compound & space group & system & theory & remark & result \\
\hline
cobalt (0001)/Ti-ended calcium titanate (010) interface & - & - & ML-r2SCAN+rVV10 with HSE06 band edges & - & ΦBn 0.5 eV \\
TiMo3S8 & P-6m2 & S vacancy & ML-r2SCAN+rVV10 with HSE06 band edges & further charges may be stable & (0/-) acceptor level above the valence band 0.5 eV \\
AgCuHgGeS4 & I-4, #82 & Co dopant on a Ge site & ML-DD-RSH-CAM & further charges may be stable & (0/-) acceptor level above the valence band 0.4 eV \\
glassy Ga17Ge17Te66 & - & - & ML-r2SCAN+D3 & a learned potential made the glass & formation energy E_f -0.1 eV/atom \\
C16H16N2O & P-1, #2 & - & ML-HSE06 & - & estimated band gap Eg 3.7 eV \\
Ba2La2MgPt3O12 & P1, #1 & - & ML-r2SCAN & - & average electron effective mass 1.5 m₀ \\
monolayer GaSe on ZrSiS & - & - & ML-r2SCAN+rVV10 with HSE06 band edges & this method failed a lab check & ΦBn 1.5 eV \\
CsCdPO4 & P21 & (10-3) surface, from the bulk band edges & ML-r2SCAN+rVV10 & - & ionization potential 6.4 eV \\
Pt6TiSb & Fm-3m, #225 & - & ML-r2SCAN & - & bulk modulus 229 GPa \\
In0.625Ga0.375As0.9375P0.0625/CdMgS (31.25% Cd), strained to InP (110) & - & - & ML-HSE06+SOC & this method failed a lab check & CBM of Cd0.3125Mg0.6875S relative to In0.625Ga0.375As0.9375P0.0625 0.7 eV \\
two-layer Ta2NiS6 & - & - & ML-r2SCAN+rVV10 & this method failed a lab check & work of adhesion 0.33 J/m^2 \\
ScTi7N8 & Fm-3m, #225 & - & ML-r2SCAN & - & plasma energy 6.4 eV \\
(100) ZnGa2Se4 surface & I-4, #82 & - & ML-r2SCAN & - & E_ads of CO (r2SCAN) -0.5 eV \\
(20-1) Ba3Au3Ga surface & C2/m, #12 & - & ML-r2SCAN & - & work function φ 2.2 eV \\
film of molybdenum diselenide (0001) on TiW (100) [bcc (100)] & - & - & ML-r2SCAN+rVV10 & this method failed a lab check & interfacial work of separation 1.6 J/m^2 \\
Sc5Si9 & Amm2 & - & ML-r2SCAN & - & plasma energy 3.4 eV \\
hexagonal molybdenum ditelluride (0001) with a Bi2Se3O10 (100) overlayer & - & - & ML-r2SCAN+rVV10 with HSE06 band edges & - & VBM of Bi2Se3O10 relative to MoTe2 -3.6 eV \\
Ta3Nb6Cu2Ir15 & C2/m, #12 & - & ML-r2SCAN & - & E_f -0.6 eV/atom \\
C10H10Br4MnAs2 & C2/c, #15 & - & ML-r2SCAN+rVV10 & - & average electron effective mass 4 m₀ \\
KAgO (110) contacted by dinickel silicide (001), lattice match 2 & - & - & ML-r2SCAN+rVV10 with HSE06 band edges & this method failed a lab check & ΦBn 0.6 eV \\
amorphous Sn54Si23W23 oxide & - & - & ML-r2SCAN+rVV10 & a learned potential made the glass & mass density 5.4 g cm⁻³ \\
Y40Mg7Ag & P4/mmm, #123 & - & ML-r2SCAN & without LO-TO splitting & top zone-centre optical mode 196 cm⁻¹ \\
amorphous SiO2/HfO2 gate stack with 75% Al–25% La oxide dipole layer & - & - & ML-r2SCAN & a learned potential made the glass; this method failed a lab check; the HfO2 is largely crystalline & gate threshold voltage shift -0.16 V \\
Mn8Ge3PSe4 & R-3m, #166 & - & ML-r2SCAN & - & elastic shear modulus 31 GPa \\
amorphous B47Bi34Ba19 oxide & - & - & ML-r2SCAN with HSE06's shift & a learned potential made the glass; this method failed a lab check & estimated Tauc band gap 3.9 eV \\
Li2SO3 & P21/c & Mg on O's site & ML-r2SCAN with HSE06 band edges & further charges may be stable & (+/0) donor level above the valence band 3.0 eV \\
La2AgZn4Si3 & P-4m2 & - & ML-r2SCAN & - & estimated band gap Eg 0.0 eV \\
ordered Mg0.4Zn0.6CoAg2S3 & R-3m, #166 & - & ML-HSE06 & - & estimated band gap Eg 1.1 eV \\
Ba0.5Pb0.5HfO3/calcium titanate, strained to Sr0.5Ca0.5Zr0.75Ti0.25O3 (001) & - & - & an ML model of a dielectric-dependent hybrid+SOC & this method failed a lab check & CBM of CaTiO3 relative to Ba0.5Pb0.5HfO3 -0.6 eV \\
largely disordered AlLu–a-ZrO2 interface, interfacial oxygen 4.5 nm⁻² & - & - & ML-r2SCAN & a learned potential made the glass; this method failed a lab check & effective workfunction Φ_eff 3.5 eV \\
Ca3SnO & Pm-3m & C on O's site & an ML model of the study of a defect (r2SCAN, against HSE06's band edges) & further charges may be stable & defect formation energy E_f (EF at midgap, most favorable chemical potentials) 1.5 eV \\
Ba2SrP12Ir6O42 & P1, #1 & - & ML-r2SCAN+U & without LO-TO splitting & top zone-centre optical mode 1260 cm⁻¹ \\